Estimates from a network trained on simulations for possibly hypothetical materials (not first-principles results):

With ML-r2SCAN+U and HSE06, we obtain for monoclinic NiO6TeZn2 in No. 15 a static relative permittivity of 9.4. Calculations on amorphous Al59Ti18Si14Ga9 oxide with ML-r²SCAN (remark: a learned potential made the glass) yield a static relative permittivity of 10.0.